compound	symmetry	case	theory	remark	transition level ε(-1/0) measured from the VBM [eV]
GaSi₂As	Pmn2₁, No. 31	arsenic self-interstitial (Asᵢ)	ML-r²SCAN with HSE06 band edges	further charges may be stable	0.70
MgCdTe₂	Cm, No. 8	gallium incorporated on the magnesium sublattice (Ga_Mg)	ML-DFT-HSE06	further charges may be stable	2.03
Cu₂CdGeS₄	Pmn2₁, No. 31	copper vacancy (V_Cu)	ML-DFT-HSE06	further charges may be stable	0.06
GeO₂	P4₂/mnm, No. 136	chlorine incorporated on the oxygen sublattice (Cl_O)	ML-DFT-HSE06	further charges may be stable	3.97
Na₂CuSb	Cmcm, No. 63	sodium vacancy (V_Na)	ML-r²SCAN+rVV10 with HSE06 band edges	further charges may be stable	0.03
CuZn₃Zr₄N₈	Cm, No. 8	nitrogen vacancy (V_N)	ML-r²SCAN with HSE06 band edges	further charges may be stable	1.38
CdGa₂SiP₄	I4̄2m, No. 121	cadmium vacancy (V_Cd)	ML-DFT-HSE06	further charges may be stable	0.38
Tb₁₄Sc₂Ga₅N₂₁	Cm, No. 8	nitrogen vacancy (V_N)	ML-DD-RSH-CAM	further charges may be stable; 4f levels left out	2.35
SrFe₂S₄	P2₁/c, No. 14	iron self-interstitial (Feᵢ)	ML-DFT-HSE06	further charges may be stable	2.14
Na₃SbS₄	I4̄3m, No. 217	nitrogen incorporated on the sulfur sublattice (N_S)	ML-r²SCAN with HSE06 band edges	further charges may be stable	1.43
Li₆WO₆	R3̄, No. 148	titanium incorporated on the lithium sublattice (Ti_Li)	ML-r²SCAN with HSE06 band edges	further charges may be stable	4.50
Ca6HfO8	Fm-3m	N on O's site	ML-DFT-HSE06	further charges may be stable	2.44
Ga2P3O9F3	P1	interstitial F	ML-DD-RSH-CAM	further charges may be stable	4.75
SrMg3SiN4	I41/a	P on Si's site	ML-DFT-HSE06	further charges may be stable	3.68
Bi₄VTe₇	P3̄m1, No. 164	tellurium on the bismuth site (Te_Bi)	ML-r²SCAN+rVV10 with HSE06 band edges	further charges may be stable	0.68
Li₄SrP₂	R3̄m, No. 166	aluminum incorporated on the strontium sublattice (Al_Sr)	ML-r²SCAN with HSE06 band edges	further charges may be stable	1.49